Every entry in this file is a machine-learned estimate of what the listed functional would return, not a calculated or measured result. Some random noise has been added.

ML-HSE06 puts the neutral-state binding energy for SnO2 with Bi on the O sublattice sitting right next to the F_O substitutional defect at 0.6 eV.
For Br substituting for O directly beside a single S atom replacing O in hexagonal La2O3, the association energy (energy released on pairing, with all species neutral) at the ML-HSE06 level of theory is -0.8 eV.
Method: ML-HSE06; property: defect-pair binding energy (all species neutral, positive for attraction); structure: the Au interstitial and Zr occupying one Ti site on neighbouring sites in rutile TiO2; value: 0.3 eV.
Estimated binding energy (neutral pair relative to its separate neutral parts, positive if bound) for the nearest-neighbour configuration of the Bi_N substitutional defect and P substituting for B in BN (F-43m) (ML-HSE06): about -1.46 eV.
ML-HSE06 puts the pair dissociation energy (energy needed to split the neutral pair into isolated neutral defects) for ZnTe with one Cl atom in an interstitial position sitting right next to H at a site normally held by Te at 3.1 eV.
Going by ML-HSE06, the defect-pair binding energy (all species neutral, positive for attraction) for a pair of adjacent defects in Hf0.5Zr0.5O2 in hafnia's polar orthorhombic form, with Hf and Zr in alternate (001) planes comprising an extra Na atom between lattice sites and substitutional Pd on the Zr site should be about 5.8 eV.
Next is the Zr_i defect and the Pd_i defect in adjacent positions in the Sc2O3 (Ia-3) lattice (remark: all defects neutral), where ML-HSE06 puts the pair binding energy at 1.6 eV.
